Estimates, from a fitted model

For each compound: ML-estimated volume per atom [Å³]; ML-estimated θ_D [K]; ML-estimated linear thermal expansivity [ppm/°C]; ML-estimated highest phonon frequency [cm⁻¹]
SiH8I2NOF5 = 13.82 199 30 2889
AgLaS2O6 = 14.44 287 15 1050
Hf2Sn5 = 22.8 260 13 179
KTa0.8Nb0.2O3 (space group Pm-3m) = 12.84 495 7.3 636
NaSiS = 22.3 348 20 514
Eu2CuPb3 (space group P6/mmm) = 28.7 160 21 138
CsGaMgTe3 (space group Cmcm) = 36.8 141 24 277
ErH4Cl3O11 = 12.38 285 34 2111
SrTb2NiO5 = 13.20 381 11 754
K6Nb0.3Ta0.7As3O = 30.4 185 30 513
K4Ti2AsO4F9 = 15.15 317 23 907
NaLaH5C = 11.83 343 22 2061
H4AgC2O2N3 = 10.47 242 28 3347
In4IrLi (space group I4/mcm) = 20.3 223 17 280
Ba3Li2P2Cl4O7 = 17.74 307 21 1070
Mn4GeAsS2 = 17.14 312 16 322
Na2Te3W3O16 = 13.86 294 14 983
Na2YClO2 = 16.23 407 21 481
YCoSn = 20.3 312 13 226
C3FeMoO3 = 14.18 382 10 1663
YCu3Ca4O12 = 12.19 489 11 685
C10H3Br2Ge2RhS2 = 17.03 217 21 2861
CaC = 19.59 395 15 1153
Sr2Ba(OH)6 = 11.95 319 16 3946